Rough figures, taken from calculations and perturbed at random

alpha-quartz SiO2 in P3221, nearest-neighbor pair of Hf replacing a Si atom and a C_O substitution by approximate HSE06 (remark: C_O–Hf_Si(+4) can rearrange into a lower defect; C_O–Hf_Si(+4) has rearranged away from the named sites; C_O–Hf_Si(+4) may not be converged; C_O–Hf_Si(+3) has rearranged away from the named sites; C_O–Hf_Si(+3) may not be converged; the host may rearrange around C_O–Hf_Si(+3); the host may rearrange around C_O–Hf_Si(+4)) => transition level for +4/+3 relative to the VBM 0.42 eV
c-Si, complex of selenium replacing a silicon atom and a Cl_i interstitial by approximate HSE06 => position of the +1/0 level above the VBM 1.07 eV